Surrogate-model predictions

Within estimated r²SCAN+rVV10, P-3m1 PtSe2(0001) on Fd-3m SrPd2(111) is found to have an interface separation energy of 1.4 J/m^2.
the MgSe₂ (100) (Pa3̄)/SrHCl (001) (P4/nmm) interface was studied in estimated r²SCAN+rVV10, where its interface separation energy equals 0.2 J/m^2.
Within estimated r²SCAN+rVV10, the Ca₂Si (100) (Pnma)/HgCdTe₂ (001) (P4̄m2) [zincblende (100)] interface is found to have an interface separation energy of 1.3 J/m^2.
Within estimated r²SCAN+rVV10, In (101) on top of NiSi (111) (MnP structure) (remark: this method has passed no lab check, and failed one on pairs that react) is found to have a work of interfacial separation per unit area of 1.8 J/m^2.
the TaN (101̄1) (P6̄m2)/PbS (100) (Fm3̄m) interface was studied in estimated r²SCAN+rVV10 (remark: this method failed a lab check: work of separation), where its interface separation energy equals 2.8 J/m^2.
the ScAl₃ (100) (Pm3̄m)/Pt₂Si (112) (I4/mmm) interface was studied in estimated r²SCAN+rVV10, where its interface separation energy equals 3.4 J/m^2.
Within estimated r²SCAN+rVV10, Al (001) on top of Ti-terminated Ti₂SnC (0001) (211 MAX structure) (remark: this method has passed no lab check, and failed one on pairs that react) is found to have a work of interfacial separation per unit area of 4 J/m^2.
Within estimated r²SCAN+rVV10, Zr (0001) on top of BeO (101̄0) (wurtzite structure) (remark: this method failed a lab check: a work of adhesion's change between two substrates) is found to have a work of interfacial separation per unit area of 1.2 J/m^2.
Pm-3m LaPb3(100) on I41/amd In2S3(001) was studied in estimated r²SCAN+rVV10 (remark: this method failed a lab check: work of separation), where its interface separation energy equals 1.1 J/m^2.
Within estimated r²SCAN+rVV10, the Sr (101̄1) (P6₃/mmc)/ScSe (100) (Fm3̄m) interface is found to have an interface separation energy of 0.9 J/m^2.
the ZrW₂ (110) (Fd3̄m)/CdSnAs₂ (110) (I4̄2d) interface was studied in estimated r²SCAN+rVV10 (remark: this method failed a lab check: work of separation), where its interface separation energy equals 3 J/m^2.
Within estimated r²SCAN+rVV10, the WTe₂ (001) (Pmn2₁)/CuGaS₂ (101) (I4̄2d) interface (remark: this method failed a lab check: work of separation) is found to have an interface separation energy of 0.3 J/m^2.